SrLi4Ca3Ga4F24 (C2/m) by ML-DFT-r2SCAN -> predicted SOC-corrected minimum direct gap 7.23 eV
Y5In2Au2 (Cmce) by ML-r2SCAN+rVV10 -> root-mean-square Fermi velocity 2.34 ×10⁵ m/s